Estimated by a model fitted to DFT

{"formula": "m-HfO2", "case": "Hf monovacancy directly beside a single Al atom replacing Hf", "xc": "estimated HSE06", "remark": "shallow levels aren't counted", "transition level above valence band (0/-1) [eV]": 1.23}